# Surrogate-model predictions for materials that may not exist

Within ML-r2SCAN+rVV10 with HSE06 band edges, Pna21 ZnCl2(010) on C2/m AlNbO4(001) is found to have a VBM of ZnCl2 relative to AlNbO4 of 0.5 eV.
R-3 ZnGeO3(0001) on R3m GeTe(11-20) was studied in ML-r2SCAN+rVV10 with HSE06 band edges, where its VBM of ZnGeO3 relative to GeTe equals -2.7 eV.